{"compound": "NaCl (100)/SrAl4O7 (100) junction", "method": "ML-r²SCAN+rVV10 with HSE06 band edges", "VBM of NaCl relative to SrAl4O7 [eV]": -0.45}
{"compound": "In0.0625Al0.75Ga0.1875As/InAlAs (6.25% In) heterojunction on a (001) InP substrate", "method": "ML-HSE06 + spin-orbit coupling", "remark": "this method failed a lab check", "CBM of In0.0625Al0.9375As relative to In0.0625Al0.75Ga0.1875As [eV]": -0.07}
{"compound": "amorphous Al80Ti20 oxynitride with 23% N", "method": "ML-r2SCAN meta-GGA", "remark": "a learned potential made the glass", "static relative permittivity": 12.2}
{"compound": "ordered Mg0.25Cd0.75O", "space_group": "P-43m, #215", "system": "Cu_Mg center", "method": "an ML model of the study of a defect (r²SCAN+rVV10, against HSE06's band edges)", "remark": "further charges may be stable", "mid-gap defect formation energy in the most favourable chemical-potential limit [eV]": 0.52}
{"compound": "Y3In3ZrTe8", "space_group": "R-3m, #166", "method": "ML-r²SCAN+rVV10", "elastic shear modulus [GPa]": 21.5}
{"compound": "Sr4As2O (001) with a LaRu2 (100) overlayer", "method": "ML-r²SCAN+rVV10 with HSE06 band edges", "remark": "this method failed a lab check", "Schottky barrier Φ_n [eV]": 0.30}
{"compound": "KBaTa2Sb6", "space_group": "C222", "method": "ML-r2SCAN meta-GGA", "formation energy per atom [eV atom⁻¹]": -0.42}
{"compound": "La2Ir2Al3", "space_group": "C2/m", "method": "ML-r²SCAN, quasi-harmonic to first order", "mean linear thermal expansion coefficient at room temperature from r2SCAN [ppm/°C]": 9.5}
{"compound": "WAlGe", "space_group": "Fdd2, #43", "method": "ML-r2SCAN meta-GGA", "estimated band gap [eV]": 0.00}
{"compound": "Bi-Pb-W-O glass (cation ratio Bi:Pb:W = 51:32:17)", "method": "ML-r²SCAN+rVV10", "remark": "a learned potential made the glass", "density [g/cm³]": 8.10}
{"compound": "Cd2O3", "space_group": "Ccce, #68", "method": "ML-HSE06, on the structure from r²SCAN+U", "ε_∞": 4.74}
{"compound": "RaZnSi3O8", "space_group": "P-1", "method": "ML-r2SCAN meta-GGA", "remark": "without LO-TO splitting", "highest optical phonon frequency at Γ [cm^-1]": 1131}
{"compound": "amorphous In15Sn21Se64", "method": "ML-r²SCAN+rVV10", "remark": "a learned potential made the glass", "ΔE_f [eV atom⁻¹]": -0.37}
{"compound": "Al4Zr3O12", "space_group": "Aea2, #41", "method": "ML-r2SCAN meta-GGA", "remark": "without LO-TO splitting", "highest optical phonon frequency at Γ [cm^-1]": 860}
{"compound": "PtAl2O4", "space_group": "P-62c", "method": "ML-r2SCAN meta-GGA", "bulk modulus B_0 [GPa]": 212}
{"compound": "SiGe (110) covered by V3Rh", "method": "ML-r2SCAN meta-GGA", "interface energy per unit area [J m-2]": 0.51}